Surrogate-model predictions

Q: What does ML-predicted r2SCAN+rVV10 give for AgMg (110)/CaZrO₃ (001) (remark: this method failed a lab check: a work of adhesion's change between two substrates)?
A: The ideal work of separation is 1.27 J/m2.

Q: What does ML-predicted r2SCAN+rVV10 give for tetragonal WSi₂ (101)/hexagonal NaO (101̄0) (remark: this method failed a lab check: work of separation)?
A: The ideal work of separation is 2.55 J/m2.

Task: estimate the ML-predicted r2SCAN+rVV10 result for cubic LaSb (100)/monoclinic Ag₂SiS₃ (001) (remark: this method failed a lab check: work of separation).
Answer: ideal work of separation 1.09 J/m2

Q: What does ML-predicted r2SCAN+rVV10 give for Fd-3m YIr2(111) on F-43m CdTe(111)A (remark: this method failed a lab check: work of separation)?
A: The ideal work of separation is 2.19 J/m2.

Q: What does ML-predicted r2SCAN+rVV10 give for tetragonal Ta₂B (001)/tetragonal SrHCl (001) (remark: this method failed a lab check: work of separation)?
A: The ideal work of separation is 0.6 J/m2.

Task: estimate the ML-predicted r2SCAN+rVV10 result for orthorhombic CoB (110)/tetragonal AlGaAs₂ (100) [zincblende (110)] (remark: this method failed a lab check: work of separation).
Answer: ideal work of separation 2.84 J/m2

Task: estimate the ML-predicted r2SCAN+rVV10 result for 413 MAX phase AlTi₄N₃ (0001)/hcp Lu (101̄1).
Answer: ideal work of separation 3.17 J/m2

Q: What does ML-predicted r2SCAN+rVV10 give for Pd(001) on Ti-ended Ti3AlC2(0001) (312 MAX structure) (remark: this method has passed no lab check, and failed one on pairs that react)?
A: The ideal work of separation is 5.76 J/m2.